Estimates, from a fitted model

Columns: ML-estimated Young's modulus [GPa]; ML-estimated highest phonon frequency [meV]; ML-estimated Vickers hardness [GPa]; ML-estimated heat conductivity [W m⁻¹ K⁻¹]; ML-estimated formation enthalpy [eV per atom]
In2Os: 178, 27.1, 4.33, 7.6, 0.01
SrY2S4: 84, 40.4, 3.10, 2.2, -2.44
Dy6Mg4As2Pd13: 99, 31.3, 4.39, 18, -0.89
TiNbMn: 158, 41.1, 7.7, 17, -0.13
HfNb4O12: 188, 119, 8.5, 1.8, -3.03
Al2.9285Ni1.6495Co0.4Fe0.022: 233, 47.9, 13.0, 54, -0.56
Nb2.17Co10.83: 227, 38.8, 5.4, 24, -0.11
Al4TeC4: 195, 121, 9.4, 15, -0.20
cubic Sc0.54Ta0.22Mn0.204Fe0.036N (Fm-3m): 317, 86.4, 15.6, 8, -1.63
Y2Zr2O7: 233, 96.9, 12.5, 2.2, -3.84
Mn0.08Fe1.92AlB2: 265, 109, 9.3, 17, -0.36
Ba2Co6Si19: 208, 55.9, 10.7, 18, -0.35
TbIrC: 161, 103, 7.4, 11, -0.63
Ta2.32Mn0.68: 228, 31.1, 8.6, 21, -0.07
Pt3Ni2: 228, 29.2, 1.83, 74, -0.09
Hf0.92Zr0.08C0.87: 425, 75.1, 26.0, 32, -1.09
Re0.27Mo0.73: 343, 31.8, 7.2, 25, 0.00
trigonal Mn3Bi2 (P-3m1): 48.9, 25.8, 1.28, 2.0, -0.03
Nb2H: 159, 131, 4.86, 40, -0.12
Zr3Cu3SiO11: 175, 116, 10.4, 3.0, -2.68
SrLi2MgP2O8: 129, 142, 5.3, 2.5, -2.98
Sm2MgO4: 195, 77.1, 8.3, 3.0, -3.57
Fe0.64Ni0.36: 142, 36.1, 1.89, 69, -0.02
YbVTaTiZrO5: 223, 78.0, 10.3, 2.6, -2.82